compound  space group  case  method  remark  result
TeBr2Cl6  C2/c  -  ML-r²SCAN+SOC  -  spin splitting ΔE_VB 0.00 meV
Y2Sr2O5  C2/m  -  ML-r²SCAN  -  maximum phonon frequency 605 cm^-1
BiAsS4  I-4  As on the Bi site, Δμ at the growth limit of lowest defect ΔH_f  ML-r²SCAN+rVV10 with HSE06 band edges  further charges may be stable  formation energy (charge -1, Fermi level at VBM) 2.24 eV
GdCrO4  Pbam  -  ML-r²SCAN  -  second-order elastic constant C12 85 GPa
ScGeNpO6  P42nm  -  ML-r²SCAN shifted to the HSE06 gap  -  predicted absorption threshold measured from the band-gap energy 0.108 eV
ZnGeSe  Cmme  -  ML-r²SCAN+rVV10  -  DOS(E_F) 0.0427 per eV per atom
Ta2H14CuF8P2O4V2  P-1  -  ML-r²SCAN+U+rVV10  -  energy distance to the next-lowest conduction band with the same spin orientation 0.07 eV
V2In4TeAs2O15  I4/m  -  ML-r²SCAN  -  integrated intensity of the strongest infrared absorption band 4706 km/mol
BaMn(SeO4)2  R-3  -  ML-r²SCAN+U  -  hole eff. mass (ab plane) 5.3 m_0
KPaP2  R-3m  -  ML-r²SCAN+rVV10  -  electron mass m* in the basal (ab) plane 6.7 m_0
Zr18Co5Sn4  Pm  -  ML-r²SCAN  -  visible light transmittance of a 10 nm film 22.4 %
Cd2SiAs4  Pnma  -  ML-r²SCAN  -  specific heat capacity at constant volume c_V (T = 298 K) 0.294 kJ/(kg K)
GaCuMgF6  P-31c  -  ML-r²SCAN  -  phonon free energy at 200 K 36.3 meV per atom
Ca2NiMnO6  P312  -  ML-r²SCAN+U and HSE06  -  effective g_33 along the optimum direction 6 mV m/N
I2TcBr4Cl2  I4/mmm  -  ML-r²SCAN+rVV10 shifted to the HSE06 gap  -  predicted absorption threshold measured from the band-gap energy 0.227 eV
Br3Cl  Cmc2_1  -  ML-r²SCAN+rVV10 shifted to the HSE06 gap  -  Δn(589 nm) 1.27
CsHgGeS3  Cmc2_1  -  ML-r²SCAN+rVV10  -  hole mass parallel to the c-axis 1.85 m_0
Ca3Hf5TiN10  P2/m  (10-1) slab, from the bulk band edges  ML-r²SCAN  -  EA 3.07 eV
La5Cu2Ga5  C2/m  -  ML-r²SCAN  -  average interband ε₂ between 800 and 2500 nm 39.4
Sn5TeSe4  C2/m  -  ML-r²SCAN+rVV10  -  Poisson's ratio 0.249
LaYSi4NiIr3  P-4m2  -  ML-r²SCAN  -  imaginary part of the dielectric constant at a wavelength of 633 nm 13.1
SrInGe2P  R-3m  -  ML-r²SCAN+rVV10  -  bulk/shear modulus ratio 1.52
YZrMn4Si4  P4/mmm  -  ML-r²SCAN  -  bare intraband plasma frequency ħω_p 2.75 eV
CaSnBi2AsN  Cm  -  ML-r²SCAN+rVV10  -  imaginary part of the dielectric constant due to interband transitions at 1.5 eV 17.6